# ML estimates for known or invented materials

ML-HSE06 run on YRuSb2 [Cmmm] finished: predicted band gap = 0.00 eV
ML-HSE06 run on BaGaBi2 [Cccm] finished: predicted band gap = 0.00 eV
ML-r2SCAN with HSE06 band edges run on LaPt2 on a GaN(000-1) substrate (remark: this method failed a lab check) finished: E_c − E_F at the interface = 1.81 eV
ML-HSE06 run on C16H13NO4 [P-1] finished: electronic contribution to the dielectric constant = 3.02
ML-r2SCAN+U run on ordered Al0.5In0.5AsO4 (100) [I-4m2], from the bulk band edges finished: valence band maximum below the vacuum level = 8.65 eV
ML-r2SCAN+rVV10 run on Mg2SnSe3 [Immm] finished: hole effective mass = 0.257 m₀
ML-r²SCAN run on NaYSe2 [R-3m], (01-18) surface finished: valence band maximum below the vacuum level = 5.29 eV
ML-r2SCAN with HSE06 band edges run on Nb3Te on a β-Ga2O3(001) substrate (remark: this method failed a lab check) finished: E_c − E_F at the interface = 0.14 eV
ML-r2SCAN with HSE06 band edges run on TiRh3 on an InAlP2(001) substrate (remark: this method failed a lab check) finished: E_c − E_F at the interface = 1.05 eV
ML-r²SCAN run on CaYV2O8 [I-4m2] finished: plasma frequency = 1.15 eV
ML-r²SCAN run on MgSc2O4 [Fd-3m], neutral magnesium vacancy, magnesium chemical potential at its upper limit finished: E_f = 9.54 eV
ML-r2SCAN+rVV10 run on C3H9BF3P (001) [P21/m] finished: valence band maximum below the vacuum level = 7.21 eV
ML-r²SCAN run on LaRhZn2 [Cmcm] finished: plasma frequency = 3.96 eV
ML-r²SCAN run on Sr11Zr3C2N14 [P63/mmc] finished: formation enthalpy = -1.14 eV per atom
ML-r²SCAN run on ZnGa2SiN4 [P-42m] finished: clamped-ion permittivity ε_∞ computed with the r2SCAN functional = 5.13
ML-HSEsol run on In4SnSe8 [R3m] finished: electronic contribution to the dielectric constant = 8.1
ML-r2SCAN+rVV10 run on amorphous Hf60Si26Y14 oxide (remark: a learned potential made the glass) finished: volumetric mass density = 7.03 g/cm³
ML-HSE06 run on MnGaF5 [C2/c] finished: electronic contribution to the dielectric constant = 2.15
ML-HSE06 with spin–orbit coupling run on In0.625Ga0.375As0.125P0.875/In0.125Al0.1875Ga0.6875As0.8125P0.1875, (001) orientation, at the in-plane lattice constant of AlAs0.5P0.5 (remark: this method failed a lab check) finished: band offset VBM(In0.625Ga0.375As0.125P0.875) − VBM(In0.125Al0.1875Ga0.6875As0.8125P0.1875) = -0.18 eV
ML-r²SCAN run on K2SnAs2O6 [P-3m1] finished: electronic contribution to the dielectric constant = 3.20
ML-r2SCAN+rVV10 run on Ba2LaInSe5 [Cmc21], neutral selenium vacancy, selenium chemical potential at its upper limit finished: E_f = 2.39 eV
ML-r2SCAN with HSE06's shift run on non-crystalline Ge0.63Se0.19Te0.18 (remark: a learned potential made the glass; this method failed a lab check) finished: predicted Tauc optical gap = 0.42 eV
ML-r²SCAN run on MnHC2O3 [P21/c], temperature: 300 finished: isotopically pure average lattice thermal conductivity at 300 K (r2SCAN, BTE) = 2.31 W m⁻¹ K⁻¹
ML-r²SCAN run on non-crystalline Si0.53Al0.31Ta0.16O1.93 (remark: a learned potential made the glass) finished: ε(0) = 5.94